Output of a DFT surrogate for known or invented materials (not first-principles results).

- hexagonal Zr(0001) on monoclinic Ba₂ZnO₃(010), fit 2: ML-r²SCAN+rVV10 with HSE06 band edges (remark: this method failed a lab check) electron injection barrier 1.53 eV
- Rb-Pd compound Rb₃Pd₄ (Cmcm, orthorhombic): ML-GGA-PBEsol predicted E_g 0.00 eV
- Co(0001) on a Sr-terminated SrHfO₃(010) substrate: ML-r²SCAN+rVV10 with HSE06 band edges electron injection barrier 2.30 eV
- rhombohedral LiRhO₂(0001)/cubic BP(110) heterojunction: ML-r²SCAN+rVV10 with HSE06 band edges E_v(LiRhO₂) - E_v(BP) -0.03 eV
- amorphous Al33La34Hf18Si15 oxide: ML-r²SCAN+rVV10 (remark: a learned potential made the glass) formation energy -3.50 eV/atom
- SiB₁₂C₂ (Cm, monoclinic): ML-r²SCAN G 205 GPa
- VN(100)/monolayer BiOI contact: ML-r²SCAN+rVV10 energy per unit area to separate the interface into unrelaxed slabs 0.39 J/m^2
- tetragonal MnAl(001) grown on oP₁₀-CrB₄(101): ML-r²SCAN+rVV10 (remark: this method failed a lab check) work of separation 4.01 J/m^2
- CaGeTe₂ (Pmn2₁, orthorhombic): ML-r²SCAN+rVV10 G 23.4 GPa
- Cu(Ga) alloy at 500 K: ML-r²SCAN free energy of solute segregation to grain boundaries -0.23 eV
- Al-Zn-Cu compound Al₁₅Zn₄Cu₅ (C2, monoclinic), (100) surface plane: ML-r²SCAN surface energy 1.07 J/m^2
- Ce₃Be₄C₃N₅ (P6̄2m, hexagonal): ML-r²SCAN predicted E_g 0.00 eV
- wurtz-stannite Cu₂MgSiS₄(010) grown on orthorhombic GeSe(001), fit 4: ML-r²SCAN+rVV10 (remark: this method failed a lab check) work of separation 0.34 J/m^2
- Al₃Ge₁₅Mo₁₀Pt₂ (Cmmm, orthorhombic): ML-r²SCAN formation energy -0.19 eV/atom
- titanium (P6₃/mmc, hexagonal), isolated Mn solute atom: ML-r²SCAN heat of solution ΔH_sol from the pure element 0.12 eV
- In0.625Al0.375As0.25P0.75/In0.3125Ga0.6875As on AlAs0.6875Sb0.3125(001): ML-HSE06+SOC (remark: this method failed a lab check) E_v(In₀.₆₂₅Al₀.₃₇₅As₀.₂₅P₀.₇₅) - E_v(In₀.₃₁₂₅Ga₀.₆₈₇₅As) -0.50 eV
- amorphous 45.7BaO–17.3P₂O₅–30.9SiO₂–6.2Sc₂O₃ (mol%): ML-r²SCAN+rVV10 (remark: a learned potential made the glass) formation energy -3.09 eV/atom
- LiSrPO4 (P63): ML-r²SCAN G 40.4 GPa
- ZrNb3Fe8 (R3m): ML-r²SCAN Drude plasma energy ħΩ_p 3.05 eV
- a-Si₃₀Ga₁₄Te₃₁Se₂₅: ML-r²SCAN+D3 (remark: a learned potential made the glass) predicted band gap (tail states excluded) 1.62 eV
- Ca₃Co₂Ge₄O₁₄ (C2/c, monoclinic): ML-r²SCAN+U hole mass 8.9 m0
- Cu2Nb3O10 (P21/c), (11-1) surface: ML-r²SCAN vacuum work function 6.75 eV
- tungsten ruthenium boride W₂Ru₆B (Immm, orthorhombic): ML-r²SCAN, quasi-harmonic to first order α_V/3 at room temperature (r2SCAN) 6.2 ×10⁻⁶ K⁻¹
- SrNi4Ga6 (P-6m2): ML-r²SCAN Drude plasma energy ħΩ_p 4.82 eV